# Output of a DFT surrogate for materials that may not exist

According to ML-r2SCAN, Na2B4O7 (space group #110) has a formation energy from the elements of -2.52 eV per atom. According to ML-r2SCAN, YScTa2W4C8 (space group #156) has a formation energy from the elements of -0.44 eV per atom. According to ML-r2SCAN, Na6NbV3As2O18 (space group P21/c) has a formation energy from the elements of -2.25 eV per atom. At the ML-r2SCAN level, Sr2Pd5As4 (space group #69) shows a formation energy from the elements of -0.73 eV per atom. According to ML-r²SCAN+rVV10, CaCd3O4 (space group #65) has a formation energy from the elements of -1.80 eV per atom. According to ML-r2SCAN, SnC (space group #160) has a formation energy from the elements of 0.26 eV per atom. At the ML-r2SCAN level, Ba3AlWN5 (space group P21) shows a formation energy from the elements of -1.14 eV per atom. At the ML-r²SCAN+rVV10 level, Cs3NbTeAs4S9 (space group #6) shows a formation energy from the elements of -0.74 eV per atom.